Q: What does ML-HSE06 give for carbon at the phosphorus position (C_P) in Al2 B1 In2 P6 Sc1 [P-3c1] (remark: further charges may be stable)?
A: The charge-state transition level (0/-) referenced to the VBM is 0.0 eV.

Task: estimate the ML-r2SCAN result for a (010)-oriented surface of Al4 Gd1 Mn1 [Cmcm].
Answer: E_vac − E_F 4.1 eV